Estimates for ideal, clean interfaces

{"compound": "inverse perovskite Ti3AlN (100) grown on cubic LiBr (100)", "method": "ML-predicted r2SCAN+rVV10", "remark": "this method failed a lab check: work of separation", "interface separation energy [J m⁻²]": 0.59}
{"compound": "P-3m1 Sb2Te(0001) on P6/mmm SrAg5(0001)", "method": "ML-predicted r2SCAN+rVV10", "interface separation energy [J m⁻²]": 1.04}
{"compound": "hexagonal MgB2 (10-11) grown on cubic ZrMo2 (111)", "method": "ML-predicted r2SCAN+rVV10", "interface separation energy [J m⁻²]": 3.92}
{"compound": "hexagonal K3P (0001) grown on rhombohedral IrF3 (0001)", "method": "ML-predicted r2SCAN+rVV10", "interface separation energy [J m⁻²]": 2.06}
{"compound": "monoclinic As2S3 (010) grown on antifluorite K2Te (110)", "method": "ML-predicted r2SCAN+rVV10", "interface separation energy [J m⁻²]": 0.35}
{"compound": "body-centered cubic Mo (110) grown on hexagonal Be (0001)", "method": "ML-predicted r2SCAN+rVV10", "interface separation energy [J m⁻²]": 4.42}
{"compound": "Fd-3m LaNi2(110) on R-3m KPrO2(10-14)", "method": "ML-predicted r2SCAN+rVV10", "remark": "this method failed a lab check: work of separation", "interface separation energy [J m⁻²]": 0.88}
{"compound": "orthorhombic CuTe (001) grown on orthorhombic perovskite YScO3 (100)", "method": "ML-predicted r2SCAN+rVV10", "remark": "this method failed a lab check: work of separation", "interface separation energy [J m⁻²]": 0.39}
{"compound": "TaN-terminated Ta2N (10−11) (ε-Fe2N structure) covered by Sc (0001)", "method": "ML-predicted r2SCAN+rVV10", "remark": "this method has passed no lab check, and failed one on pairs that react", "work of interfacial separation per unit area [J m⁻²]": 3.48}
{"compound": "hexagonal Sr (0001) grown on hexagonal close-packed Os (0001)", "method": "ML-predicted r2SCAN+rVV10", "interface separation energy [J m⁻²]": 2.6}
{"compound": "orthorhombic Cu2SnTe3 (121) grown on cubic BaMoO3 (111)", "method": "ML-predicted r2SCAN+rVV10", "interface separation energy [J m⁻²]": 1.78}
{"compound": "rhombohedral BaSnF6 (11-20) grown on cubic Cs2SnCl6 (111)", "method": "ML-predicted r2SCAN+rVV10", "interface separation energy [J m⁻²]": 0.29}
{"compound": "Fd-3m ScNi2(100) on Cmcm ZrGe2(010)", "method": "ML-predicted r2SCAN+rVV10", "interface separation energy [J m⁻²]": 3.39}
{"compound": "R-3c Ni3C(10-14) on P6/mmm TaB2(0001)", "method": "ML-predicted r2SCAN+rVV10", "interface separation energy [J m⁻²]": 4.94}
{"compound": "Pbca HfO2(011) on P-3m1 Rb2PtC2(10-10)", "method": "ML-predicted r2SCAN+rVV10", "interface separation energy [J m⁻²]": 0.86}
{"compound": "L12 ScRh3 (110) grown on rhombohedral LaAlO3 (11-20)", "method": "ML-predicted r2SCAN+rVV10", "remark": "this method failed a lab check: work of separation", "interface separation energy [J m⁻²]": 1.87}
{"compound": "Fd-3m C(100) on Fm-3m Li2Se(111)", "method": "ML-predicted r2SCAN+rVV10", "interface separation energy [J m⁻²]": 0.72}
{"compound": "CaTiO3 (100) (orthorhombic perovskite structure) covered by Sb (0001)", "method": "ML-predicted r2SCAN+rVV10", "remark": "this method failed a lab check: a work of adhesion's change between two substrates", "work of interfacial separation per unit area [J m⁻²]": 0.33}
{"compound": "orthorhombic NiGe (011) grown on hexagonal WN (0001)", "method": "ML-predicted r2SCAN+rVV10", "interface separation energy [J m⁻²]": 3.82}
{"compound": "cubic LaZn (110) grown on rhombohedral Ga2O3 (01-12)", "method": "ML-predicted r2SCAN+rVV10", "remark": "this method failed a lab check: work of separation", "interface separation energy [J m⁻²]": 2.4}
{"compound": "Pm-3n V3Si(110) on Fd-3m LuRh2(111)", "method": "ML-predicted r2SCAN+rVV10", "interface separation energy [J m⁻²]": 5.09}
{"compound": "cubic SrHg (100) grown on trigonal SrMg2N2 (10-11)", "method": "ML-predicted r2SCAN+rVV10", "remark": "this method failed a lab check: work of separation", "interface separation energy [J m⁻²]": 0.83}
{"compound": "F-43m GaSb(111)B on R-3m TlSbTe2(0001)", "method": "ML-predicted r2SCAN+rVV10", "interface separation energy [J m⁻²]": 0.54}
{"compound": "cubic LaNi2 (110) grown on cubic Li2Se (110)", "method": "ML-predicted r2SCAN+rVV10", "remark": "this method failed a lab check: work of separation", "interface separation energy [J m⁻²]": 0.95}
{"compound": "cubic ErSb (100) grown on cubic InAs (100)", "method": "ML-predicted r2SCAN+rVV10", "remark": "this method failed a lab check: work of separation", "interface separation energy [J m⁻²]": 1.1}
{"compound": "P6/mmm MgB2(0001) on Pm-3m PdCu3(100)", "method": "ML-predicted r2SCAN+rVV10", "interface separation energy [J m⁻²]": 4.16}
{"compound": "cubic LaCd (111) grown on high-temperature BaGeO3 (001)", "method": "ML-predicted r2SCAN+rVV10", "remark": "this method failed a lab check: work of separation", "interface separation energy [J m⁻²]": 1.16}
{"compound": "hexagonal close-packed Lu (0001) grown on tetragonal ZrSiSe (001)", "method": "ML-predicted r2SCAN+rVV10", "interface separation energy [J m⁻²]": 2.07}
{"compound": "Na(110) on Ti2N(111) (anti-rutile structure)", "method": "ML-predicted r2SCAN+rVV10", "remark": "this method has passed no lab check, and failed one on pairs that react", "work of interfacial separation per unit area [J m⁻²]": 0.98}
{"compound": "I4/mmm TiAl3(101) on I4/mmm TiGa3(001)", "method": "ML-predicted r2SCAN+rVV10", "interface separation energy [J m⁻²]": 3.01}
{"compound": "hexagonal Mo2GaC (0001) grown on rhombohedral Ba3Nb2O8 (0001)", "method": "ML-predicted r2SCAN+rVV10", "remark": "this method failed a lab check: work of separation", "interface separation energy [J m⁻²]": 0.45}
{"compound": "3C-Ag (100) grown on tetragonal AcOBr (001)", "method": "ML-predicted r2SCAN+rVV10", "remark": "this method failed a lab check: work of separation", "interface separation energy [J m⁻²]": 0.34}